Formula & Space group & Method & Remark & Result \\
\hline
Ca3Nb3Tc4Ti8V4 & Pmm2, orthorhombic & ML-r2SCAN & - & plasma frequency 2.24 eV \\
Mn5S4Se & Cmmm, orthorhombic & ML-r2SCAN+rVV10 & - & estimated band gap 1.46 eV \\
Li2In2Se3S & C2 & ML-TASK & - & estimated band gap 3.13 eV \\
In3La3S8Ti & R-3m, rhombohedral & ML-r2SCAN+rVV10 & without LO-TO splitting & highest zone-center phonon 293 cm-1 \\
IrNbS4 & Pmn2_1, orthorhombic & ML-r2SCAN+rVV10 & without LO-TO splitting & highest zone-center phonon 429 cm-1 \\
In5LaNi2 & Immm, orthorhombic & ML-r2SCAN & - & resistivity at 300 K 16.5 μΩ cm \\
δ-TaNi3(010) on top of orthorhombic perovskite yttrium scandate (001), coincidence cell 2 & - & ML-r2SCAN+rVV10 with HSE06 band edges & this method failed a lab check & electron barrier 2.68 eV \\
Sc3Be4Al4IrS16 & P1 & ML-DD-r2SCANH with spin-orbit coupling & - & estimated band gap 2.58 eV \\